Learned estimates of DFT results for materials that may not exist (not first-principles results):

Calculations on an amorphous SiO2/HfO2 stack with an oxide layer whose cations are 75% calcium and 25% ytterbium with ML-r2SCAN (remark: a learned potential made the glass; this method failed a lab check; the HfO2 is largely crystalline) yield a threshold voltage shift of -0.741 V.
Calculations on an amorphous SiO2/HfO2 stack with an oxide layer whose cations are 75% lithium and 25% europium with ML-r2SCAN (remark: a learned potential made the glass; this method failed a lab check; the HfO2 is largely crystalline) yield a threshold voltage shift of -0.770 V.